Machine-learning estimates for materials that may not exist (not first-principles results).

crystal  theory  remark  electron Schottky barrier [eV]
ScRh3 on GaN(0001)  ML-r2SCAN with HSE06 band edges  this method failed a lab check  1.45
ErBi on CdTe(001)  ML-r2SCAN with HSE06 band edges  this method failed a lab check; 4f levels left out  0.23
WP2 on InGaP2(110)  ML-r2SCAN with HSE06 band edges  this method failed a lab check  0.79
Nb3Pt on InP(100)  ML-r2SCAN with HSE06 band edges  this method failed a lab check  0.37
ZrIr2 on 3C-SiC(001)  ML-r2SCAN with HSE06 band edges  this method failed a lab check  0.66
V3Rh on 6H-SiC(000-1)  ML-r2SCAN with HSE06 band edges  this method failed a lab check  1.21
YIr on Cd2SeTe(001)  ML-r2SCAN with HSE06 band edges  this method failed a lab check  -0.23
PdCu3 on GaAs(110)  ML-r2SCAN with HSE06 band edges  this method failed a lab check  0.67
Sc5Si3 on Si(100), with Te segregated at the interface  ML-r2SCAN with HSE06 band edges  this method failed a lab check  0.20
Rh2Ge on Ge(111)  ML-r2SCAN with HSE06 band edges  this method failed a lab check  0.68
Hf5Ga3 on InGaAs2(110)  ML-r2SCAN with HSE06 band edges  this method failed a lab check  -0.18
Pd2Ga on ZnSe(001)  ML-r2SCAN with HSE06 band edges  this method failed a lab check  1.23
YPd3 on O-terminated diamond(110)  ML-r2SCAN with HSE06 band edges  this method failed a lab check  3.46
ErAu2 on c-BN(110)  ML-r2SCAN with HSE06 band edges  this method failed a lab check; 4f levels left out  2.31
YIn on SiGe(100)  ML-r2SCAN with HSE06 band edges  this method failed a lab check  0.33
Ta2Si on InAs(110)  ML-r2SCAN with HSE06 band edges  this method failed a lab check  -0.49